A fitted model's guesses for real and hypothetical materials (not calculations).

Within ML-r²SCAN, NaLi4AgP8O24 [P21] (temperature: 300) is found to have an isotropic average of the lattice thermal conductivity tensor at 300 K without isotopic disorder (phonon Boltzmann equation, r2SCAN meta-GGA) of 1.08 W m⁻¹ K⁻¹.
Zr3MoN6 [Pna21] (temperature: 300) was studied in ML-r²SCAN, where its isotropic average of the lattice thermal conductivity tensor at 300 K without isotopic disorder (phonon Boltzmann equation, r2SCAN meta-GGA) equals 4.5 W m⁻¹ K⁻¹.
RbFeTe2 [C2/c] (at 300 K) was studied in ML-r2SCAN+rVV10, where its monoisotopic lattice thermal conductivity equals 0.80 W m⁻¹ K⁻¹.
zinc molybdate (ZnMoO4) [I-4] (temperature: 300) was studied in ML-r²SCAN, where its isotropic average of the lattice thermal conductivity tensor at 300 K without isotopic disorder (phonon Boltzmann equation, r2SCAN meta-GGA) equals 1.45 W m⁻¹ K⁻¹.
Within ML-r2SCAN+rVV10, NaLaTeAs2AtAu [P-1] (temperature: 300) is found to have an isotropic average of the lattice thermal conductivity tensor at 300 K without isotopic disorder (phonon Boltzmann equation, r2SCAN meta-GGA) of 0.74 W m⁻¹ K⁻¹.
Within ML-r2SCAN+U, NiSeO3 [P21/c] (at 300 K) is found to have a monoisotopic lattice thermal conductivity of 5.6 W m⁻¹ K⁻¹.
Within ML-r2SCAN+rVV10, Rb3P11 [Pbcn] (at 300 K) is found to have a monoisotopic lattice thermal conductivity of 0.41 W m⁻¹ K⁻¹.
TlVF4 [P2/c] (for T = 300 K) was studied in ML-r2SCAN+U, where its monoisotopic lattice thermal conductivity equals 1.06 W m⁻¹ K⁻¹.
Within ML-r²SCAN, ScAl3N4 [Pmn21] (for T = 300 K) is found to have a monoisotopic lattice thermal conductivity of 65 W m⁻¹ K⁻¹.
Y3ScC7 [P21/c] was studied in ML-r²SCAN, where its isotropic average of the lattice thermal conductivity tensor at 300 K without isotopic disorder (phonon Boltzmann equation, r2SCAN meta-GGA) equals 5.9 W m⁻¹ K⁻¹.
Within ML-r2SCAN+rVV10, KCaBr3 [Pnma] (at 300 K) is found to have a monoisotopic lattice thermal conductivity of 0.57 W m⁻¹ K⁻¹.
Tl5Si9Ge6As15 [Pbca] was studied in ML-r²SCAN, where its isotropic average of the lattice thermal conductivity tensor at 300 K without isotopic disorder (phonon Boltzmann equation, r2SCAN meta-GGA) equals 0.56 W m⁻¹ K⁻¹.
YAgSe2 [P3m1] (temperature: 300) was studied in ML-r²SCAN, where its isotropic average of the lattice thermal conductivity tensor at 300 K without isotopic disorder (phonon Boltzmann equation, r2SCAN meta-GGA) equals 0.89 W m⁻¹ K⁻¹.
Within ML-r²SCAN, Sn2SiO6 [P212121] (for T = 300 K) is found to have a monoisotopic lattice thermal conductivity of 9.0 W m⁻¹ K⁻¹.
Within ML-r²SCAN, MgHg2S3 [P63mc] (temperature: 300) is found to have an isotropic average of the lattice thermal conductivity tensor at 300 K without isotopic disorder (phonon Boltzmann equation, r2SCAN meta-GGA) of 0.95 W m⁻¹ K⁻¹.
Within ML-r²SCAN, BeAl2GeAs4 [I-4] (temperature: 300) is found to have an isotropic average of the lattice thermal conductivity tensor at 300 K without isotopic disorder (phonon Boltzmann equation, r2SCAN meta-GGA) of 57 W m⁻¹ K⁻¹.